Machine-learning estimates, not calculations

Within ML-predicted r²SCAN+rVV10, P63/mmc Mg(0001) on I4/mcm CsN3(100) (remark: this method failed a lab check: work of separation) is found to have a work of separation of 0.43 J/m^2.
BiI3 (0001) with a Nb5N6 (0001) overlayer was studied in ML-predicted r²SCAN+rVV10 (remark: this method failed a lab check: work of separation), where its work of separation equals 1.35 J/m^2.